A fitted model's guesses for possibly hypothetical materials.

Task: estimate the ML-r2SCAN+rVV10 with HSE06 band edges result for orthorhombic SrZnO2 (101) deposited on InSe (0001) (P-6m2).
Answer: barrier height for holes going from the film to the substrate 0.2 eV

Q: What does ML-r2SCAN+rVV10 with HSE06 band edges give for hexagonal MgTe (11-20) deposited on cubic BeSe (110), coincidence cell 2?
A: The barrier height for holes going from the film to the substrate is 0.3 eV.

Task: estimate the ML-r2SCAN+rVV10 with HSE06 band edges result for P21/c TaON(11-1) on Fm-3m CaF2(111).
Answer: barrier height for holes going from the film to the substrate 3.7 eV

Task: estimate the ML-r2SCAN+rVV10 with HSE06 band edges result for R-3c AlF3(01-12) on Fm-3m MgS(100).
Answer: barrier height for holes going from the film to the substrate -6.2 eV

Task: estimate the ML-r2SCAN+rVV10 with HSE06 band edges result for cubic NbRuSb (110) deposited on rhombohedral Ba2BiSbO6 (10-14).
Answer: barrier height for holes going from the film to the substrate 1.4 eV

Q: What does ML-r2SCAN+rVV10 with HSE06 band edges give for R-3m NaHoS2(10-14) on P21/c TaON(100) (remark: 4f levels left out)?
A: The barrier height for holes going from the film to the substrate is 1.1 eV.

Q: What does ML-r2SCAN+rVV10 with HSE06 band edges give for trigonal Ge3N4 (10-10) deposited on tetragonal La2O2Te (101)?
A: The barrier height for holes going from the film to the substrate is -1.3 eV.

Q: What does ML-r2SCAN+rVV10 with HSE06 band edges give for Fm-3m RbH(100) on Pnma Sr2Si(001)?
A: The barrier height for holes going from the film to the substrate is -3.1 eV.

Q: What does ML-r2SCAN+rVV10 with HSE06 band edges give for hexagonal BeO (11-20) deposited on tetragonal Ca4P2O (110)?
A: The barrier height for holes going from the film to the substrate is -5.3 eV.

Q: What does ML-r2SCAN+rVV10 with HSE06 band edges give for rhombohedral NaScO2 (10-14) deposited on orthorhombic Bi2MoO6 (100)?
A: The barrier height for holes going from the film to the substrate is 0.1 eV.

Task: estimate the ML-r2SCAN+rVV10 with HSE06 band edges result for tetragonal BaO2 (001) deposited on cubic KI (100).
Answer: barrier height for holes going from the film to the substrate 0.3 eV

Task: estimate the ML-r2SCAN+rVV10 with HSE06 band edges result for cubic PbSe (100) deposited on tetragonal Bi2OS2 (001), coincidence cell 2.
Answer: barrier height for holes going from the film to the substrate 1.0 eV

Q: What does ML-r2SCAN+rVV10 with HSE06 band edges give for I4/mmm Ba2PbO4(001) on I-42d CuInSe2(110)?
A: The barrier height for holes going from the film to the substrate is -1.7 eV.

Q: What does ML-r2SCAN+rVV10 with HSE06 band edges give for P4/nmm CaHCl(001) on Pm-3m RbAu(110)?
A: The barrier height for holes going from the film to the substrate is -3.8 eV.

Task: estimate the ML-r2SCAN+rVV10 with HSE06 band edges result for cubic NaH (100) deposited on cubic HfO2 (110).
Answer: barrier height for holes going from the film to the substrate 0.4 eV

Q: What does ML-r2SCAN+rVV10 with HSE06 band edges give for orthorhombic SrY2O4 (001) deposited on cubic Ag2O (110)?
A: The barrier height for holes going from the film to the substrate is -1.0 eV.

Q: What does ML-r2SCAN+rVV10 with HSE06 band edges give for cubic Ag3PO4 (110) deposited on cubic Mg2GeO4 (110)?
A: The barrier height for holes going from the film to the substrate is 1.4 eV.

Q: What does ML-r2SCAN+rVV10 with HSE06 band edges give for cubic KF (100) deposited on trigonal CaMg2As2 (0001)?
A: The barrier height for holes going from the film to the substrate is -6.4 eV.

Task: estimate the ML-r2SCAN+rVV10 with HSE06 band edges result for tetragonal InGaP2 (100) [zincblende (110)] deposited on cubic LuN (100).
Answer: barrier height for holes going from the film to the substrate 0.0 eV

Q: What does ML-r2SCAN+rVV10 with HSE06 band edges give for orthorhombic Na2S5 (110) deposited on orthorhombic In4Te3 (010)?
A: The barrier height for holes going from the film to the substrate is -1.4 eV.

Task: estimate the ML-r2SCAN+rVV10 with HSE06 band edges result for orthorhombic YF3 (010) deposited on tetragonal BaTiO3 (110).
Answer: barrier height for holes going from the film to the substrate -3.2 eV

Task: estimate the ML-r2SCAN+rVV10 with HSE06 band edges result for cubic AlP (110) deposited on cubic Li2O (111).
Answer: barrier height for holes going from the film to the substrate 0.8 eV

Q: What does ML-r2SCAN+rVV10 with HSE06 band edges give for cubic NaCl (100) deposited on orthorhombic PdS2 (001)?
A: The barrier height for holes going from the film to the substrate is -2.4 eV.

Task: estimate the ML-r2SCAN+rVV10 with HSE06 band edges result for cubic ZnS (100) deposited on tetragonal AlInP2 (001) [zincblende (100)], coincidence cell 4.
Answer: barrier height for holes going from the film to the substrate -0.5 eV

Q: What does ML-r2SCAN+rVV10 with HSE06 band edges give for tetragonal CaMoO4 (001) deposited on orthorhombic Ca3Ti2O7 (100), coincidence cell 2?
A: The barrier height for holes going from the film to the substrate is -1.2 eV.

Q: What does ML-r2SCAN+rVV10 with HSE06 band edges give for tetragonal ZnGeAs2 (100) deposited on rhombohedral KHoS2 (10-11) (remark: 4f levels left out)?
A: The barrier height for holes going from the film to the substrate is 1.9 eV.

Task: estimate the ML-r2SCAN+rVV10 with HSE06 band edges result for orthorhombic Sn2S3 (001) deposited on cubic InP (100), coincidence cell 2.
Answer: barrier height for holes going from the film to the substrate -0.2 eV

Task: estimate the ML-r2SCAN+rVV10 with HSE06 band edges result for monoclinic MgGeO3 (11-1) deposited on cubic ZnSe (110).
Answer: barrier height for holes going from the film to the substrate -2.3 eV

Q: What does ML-r2SCAN+rVV10 with HSE06 band edges give for Pa-3 ZnSe2(100) on P41212 SiO2(001)?
A: The barrier height for holes going from the film to the substrate is 3.6 eV.

Q: What does ML-r2SCAN+rVV10 with HSE06 band edges give for cubic CdF2 (110) deposited on tetragonal Ca4P2O (001)?
A: The barrier height for holes going from the film to the substrate is -4.7 eV.

Task: estimate the ML-r2SCAN+rVV10 with HSE06 band edges result for Cmcm Sr2Ta2O7(010) on Pm-3m Ca3BiN(100).
Answer: barrier height for holes going from the film to the substrate -4.7 eV

Task: estimate the ML-r2SCAN+rVV10 with HSE06 band edges result for cubic Cu2O (111) deposited on trigonal MgI2 (01-11).
Answer: barrier height for holes going from the film to the substrate 1.3 eV